Estimates from a network trained on simulations for real and hypothetical materials

Calculations on a neutral missing Pd atom (v_Pd) in Ca3Pd4Bi4 in Immm (in the palladium-rich limit) with ML-r²SCAN yield a defect formation energy of 0.52 eV.
Calculations on a neutral missing Pd atom (v_Pd) in GeBi2PdSeS3 in Pca21 (in the palladium-rich limit) with ML-r2SCAN+rVV10 yield a defect formation energy of 1.77 eV.
Calculations on a neutral O vacancy in ScTi8O6 in P-3m1 (O-rich) with ML-r²SCAN yield a defect formation energy of 5.64 eV.
With ML-r²SCAN, we obtain for a neutral O vacancy in TiSiO4 in Cmcm (O-rich) a defect formation energy of 5.05 eV.
Calculations on a neutral missing N atom (v_N) in NbZr2N3 in C2/m (in the nitrogen-rich limit) with ML-r²SCAN yield a defect formation energy of 2.79 eV.
Calculations on a neutral missing W atom (v_W) in W2Te3Se in P63/mmc (in the tungsten-rich limit) with ML-r2SCAN+rVV10 yield a defect formation energy of 3.29 eV.
Calculations on a neutral N vacancy in Ti5Sn2N3 in R-3m (N-rich) with ML-r²SCAN yield a defect formation energy of 3.39 eV.
With ML-r²SCAN, we obtain for a neutral missing Mo atom (v_Mo) in MoCrGa8 in Pm-3m (in the molybdenum-rich limit) a defect formation energy of 2.32 eV.
With ML-r²SCAN, we obtain for a neutral missing Ta atom (v_Ta) in tantalum(V) oxide in C2/c (in the tantalum-rich limit) a defect formation energy of 15.23 eV.
Calculations on a neutral missing O atom (v_O) in Ba2RuO6 in P21/c (in the oxygen-rich limit) with ML-r²SCAN yield a defect formation energy of 0.39 eV.
Calculations on a neutral P vacancy in EuIr2P2 in I4/mmm (P-rich) with ML-r²SCAN yield a defect formation energy of 1.79 eV.
Calculations on a neutral missing H atom (v_H) in Cs2PtH4 in P42/mnm (in the hydrogen-rich limit) with ML-r2SCAN+rVV10 yield a defect formation energy of 1.36 eV.
With ML-r²SCAN, we obtain for a neutral missing Zn atom (v_Zn) in YZn2Si2 in I4/mmm (in the zinc-rich limit) a defect formation energy of -0.28 eV.
With ML-r²SCAN, we obtain for a neutral missing Zn atom (v_Zn) in FeZn16 in Cmcm (in the zinc-rich limit) a defect formation energy of 0.22 eV.
With ML-r²SCAN, we obtain for a neutral missing C atom (v_C) in Zr2PbC MAX phase (in the carbon-rich limit) a defect formation energy of 3.41 eV.
With ML-r²SCAN, we obtain for a neutral missing Fe atom (v_Fe) in Ga3MnFe8 in P3m1 (in the iron-rich limit) a defect formation energy of 0.93 eV.
Calculations on a neutral Mg vacancy in SrMg3In in P21/m (Mg-rich) with ML-r²SCAN yield a defect formation energy of 0.68 eV.
With ML-r2SCAN+rVV10, we obtain for a neutral missing Se atom (v_Se) in Pb4Bi2Se7 in R-3m (in the selenium-rich limit) a defect formation energy of 2.05 eV.
With ML-r²SCAN, we obtain for a neutral Au vacancy in Sr6NiAu2 in R-3 (Au-rich) a defect formation energy of 1.64 eV.
Calculations on a neutral Se vacancy in Fr3Bi7Se12 in Cm (Se-rich) with ML-r2SCAN+rVV10 yield a defect formation energy of 1.83 eV.
Calculations on a neutral missing O atom (v_O) in Ca3Mn2Si3O12 in I41/a (in the oxygen-rich limit) with ML-r2SCAN+U yield a defect formation energy of 3.76 eV.
With ML-r²SCAN, we obtain for a neutral missing N atom (v_N) in CaReN2 in P21/c (in the nitrogen-rich limit) a defect formation energy of 2.03 eV.
Calculations on a neutral Sc vacancy in ScZr4Ru in Cm (Sc-rich) with ML-r²SCAN yield a defect formation energy of 2.55 eV.
With ML-r²SCAN, we obtain for a neutral missing Zr atom (v_Zr) in Zr5AlPb2 in I4/mcm (in the zirconium-rich limit) a defect formation energy of 1.80 eV.
Calculations on a neutral missing O atom (v_O) in AgY11O17 in P63/mmc (in the oxygen-rich limit) with ML-r²SCAN yield a defect formation energy of 4.71 eV.
Calculations on a neutral O vacancy in LiScTi2O6 in R3 (O-rich) with ML-r²SCAN yield a defect formation energy of 6.21 eV.
With ML-r²SCAN, we obtain for a neutral missing Nb atom (v_Nb) in Nb4W3Rh in Pmmm (in the niobium-rich limit) a defect formation energy of 3.28 eV.
With ML-r2SCAN+rVV10, we obtain for a neutral missing S atom (v_S) in EuNi6S8 in R-3 (in the sulfur-rich limit) a defect formation energy of 2.09 eV.
Calculations on a neutral missing O atom (v_O) in Sr2ScZrO6 in C2/m (in the oxygen-rich limit) with ML-r²SCAN yield a defect formation energy of -0.11 eV.
With ML-r²SCAN, we obtain for a neutral missing O atom (v_O) in Cu2TiO5 in C2/m (in the oxygen-rich limit) a defect formation energy of 0.41 eV.
With ML-r²SCAN, we obtain for a neutral O vacancy in Sc2NiHfO6 in P21/c (O-rich) a defect formation energy of 6.02 eV.
With ML-r2SCANh, we obtain for a neutral O vacancy in CuV2O6 in P-31m (O-rich) a defect formation energy of 1.74 eV.